Estimates from a network trained on simulations for known or invented materials (not calculations):

ML-DFT-r2SCAN predicts that KReF<sub>6</sub> (#166) has an average volume per atom of 16.1 A^3/atom.
ML-DFT-r2SCAN predicts that BaNi<sub>2</sub>Rh<sub>3</sub> (#63) has an ε<sub>2</sub> at 1.5 eV excluding the intraband (Drude) term of 35.8.